trigonal Al2Rh3Ti (#164) | ML-DFT (r2SCAN) | vt 2.55 km s⁻¹
monoclinic Bi2CaSe2S2 (#10) | ML-r²SCAN+rVV10 | vt 1.98 km s⁻¹
orthorhombic Rh5FeGa8Ta4La6 (#44) | ML-DFT (r2SCAN) | vt 2.13 km s⁻¹
orthorhombic BiGaTa3 (#65) | ML-DFT (r2SCAN) | vt 1.92 km s⁻¹
tetragonal ZrMg5 (#123) | ML-DFT (r2SCAN) | vt 3.41 km s⁻¹
triclinic Sn8In7ZnMg8 (#2) | ML-DFT (r2SCAN) | vt 1.38 km s⁻¹
Zr2LaCu4Si4 (Immm) | ML-DFT (r2SCAN) | vt 3.59 km s⁻¹
tetragonal ScLa2SbO (#123) | ML-DFT (r2SCAN) | vt 2.39 km s⁻¹
orthorhombic AlTi4Si7 (#25) | ML-DFT (r2SCAN) | vt 5.32 km s⁻¹
tetragonal Au4CuAg2 (#139) | ML-DFT (r2SCAN) | vt 1.38 km s⁻¹
tetragonal LiSmAs2 (#129) | ML-DFT (r2SCAN) | vt 2.66 km s⁻¹
tetragonal Al6Y (#125) | ML-DFT (r2SCAN) | vt 3.43 km s⁻¹
monoclinic HfTl2Se3 (#11) | ML-r²SCAN+rVV10 | vt 1.46 km s⁻¹
tetragonal Pt4Ru5Cr (#123) | ML-DFT (r2SCAN) | vt 3.10 km s⁻¹
orthorhombic TiTa3B7 (#63) | ML-DFT (r2SCAN) | vt 4.67 km s⁻¹
tetragonal Al3NbNi2 (#123) | ML-DFT (r2SCAN) | vt 3.83 km s⁻¹
tetragonal FeMg2GeS4 (#82) | ML-DFT (r2SCAN) | vt 2.50 km s⁻¹
rhombohedral PtCu2Zn8Al4 (#166) | ML-DFT (r2SCAN) | vt 2.71 km s⁻¹
monoclinic Mn3Ga6CuAsIr (#6) | ML-DFT (r2SCAN) | vt 2.38 km s⁻¹
Ca3Au2Zn2O4 (P-3m1) | ML-DFT (r2SCAN) | vt 2.12 km s⁻¹
triclinic CdZnRa2S4 (#2) | ML-r²SCAN+rVV10 | vt 1.93 km s⁻¹
monoclinic V2IrAlO8 (#12) | ML-r²SCAN+U | vt 3.51 km s⁻¹
tetragonal Cu4PtSc5 (#123) | ML-DFT (r2SCAN) | vt 2.66 km s⁻¹
orthorhombic Ag4La3Sr3 (#38) | ML-DFT (r2SCAN) | vt 1.34 km s⁻¹
monoclinic Fe2Nb2Mg3 (#12) | ML-DFT (r2SCAN) | vt 2.86 km s⁻¹
tetragonal In3IrHf2 (#139) | ML-DFT (r2SCAN) | vt 2.10 km s⁻¹
Ni2MnAs4 (Fd-3m) | ML-DFT (r2SCAN) | vt 2.15 km s⁻¹
monoclinic Au2HgF8 (#14) | ML-r²SCAN+U | vt 1.28 km s⁻¹
tetragonal AlNi4Co8Si20 (#140) | ML-DFT (r2SCAN) | vt 4.12 km s⁻¹
BaAg5In2 (Immm) | ML-DFT (r2SCAN) | vt 1.39 km s⁻¹
monoclinic MgGaIr2Ba (#6) | ML-DFT (r2SCAN) | vt 1.88 km s⁻¹
Ba6Ac3O (Cmc21) | ML-r²SCAN+rVV10 | vt 1.24 km s⁻¹